# Surrogate-model predictions (not calculations)

CaHfN2 [P4/nmm] by ML-r2SCAN → conduction-band effective mass 0.39 m_e
KInS2 [I4/mcm] by ML-r²SCAN+rVV10 → conduction-band effective mass 0.34 m_e
ThIrSn [F-43m] by ML-r2SCAN → conduction-band effective mass 0.227 m_e
metaarsenic acid (HAsO3) [P1] by ML-r²SCAN+U → conduction-band effective mass 0.49 m_e
Ba24Zr5VO36 [P-1] by ML-r2SCAN → conduction-band effective mass 6.3 m_e
CsNa8AgCl10 [P-1] by ML-r2SCAN → conduction-band effective mass 0.48 m_e
PdF2·2H2O [C2/m] by ML-r²SCAN+U+rVV10 → conduction-band effective mass 2.77 m_e
C13F14N4O5 [P2_12_12_1] by ML-r²SCAN+rVV10 → conduction-band effective mass 13.2 m_e
Ba3SrH8 [Imma] by ML-r2SCAN → conduction-band effective mass 0.62 m_e
Rb3CaZn2F9 [P-3m1] by ML-r²SCAN+U → conduction-band effective mass 0.51 m_e
GdSb2S6 [P-1] by ML-r2SCAN → conduction-band effective mass 0.80 m_e
Na9Be3B10O21(BO3) [R3] by ML-r2SCAN → conduction-band effective mass 0.64 m_e
TlCaF5 [P21/c] by ML-r2SCAN → conduction-band effective mass 0.74 m_e
Bi3O3(PO4) [C2/m] by ML-r2SCAN → conduction-band effective mass 0.66 m_e
C24H10Ni2F4O10N2 [P-1] by ML-r²SCAN+rVV10 → conduction-band effective mass 6.7 m_e
KNa3V2P2N8 [I-4] by ML-r2SCAN → conduction-band effective mass 1.97 m_e
Rh2Ti3Cl18 [I4_122] by ML-r²SCAN+U+rVV10 → conduction-band effective mass 9.1 m_e
Sr2CoSbO6 [P1] by ML-r²SCAN+U → conduction-band effective mass 14.0 m_e
Y(ClO4)3 [P6_3/m] by ML-r2SCAN → conduction-band effective mass 1.94 m_e
KRbCdSnCl6 [C2/c] by ML-r²SCAN+rVV10 → conduction-band effective mass 0.77 m_e
ZnHfF6 [P-31c] by ML-r2SCAN → conduction-band effective mass 0.60 m_e
NaBa4Ta3O12 [P2/c] by ML-r2SCAN → conduction-band effective mass 1.20 m_e
CsGdZnSe3 [Cmcm] by ML-r²SCAN+rVV10 → conduction-band effective mass 1.92 m_e
Na3(NH3)12AsSe4 [I-43m] by ML-r²SCAN+rVV10 → conduction-band effective mass 0.61 m_e
MgCN2 [P63/mmc] by ML-r2SCAN → conduction-band effective mass 0.86 m_e
K2MnWO6 [P-31c] by ML-r²SCAN+U → conduction-band effective mass 5.2 m_e
KAlPH [P21] by ML-r2SCAN → conduction-band effective mass 0.53 m_e
TaCl4 [Cmc21] by ML-r²SCAN+rVV10 → conduction-band effective mass 3.7 m_e
C6H6AgNO4 [P2_1/c] by ML-r²SCAN+rVV10 → conduction-band effective mass 4.6 m_e
CrMo31O48 [Cm] by ML-r²SCAN+U+rVV10 → conduction-band effective mass 15.8 m_e
LaMoO4 [P4/nbm] by ML-r²SCAN+U → conduction-band effective mass 1.75 m_e
Sc2(SO3)3 [P6_3/m] by ML-r²SCAN+U → conduction-band effective mass 2.14 m_e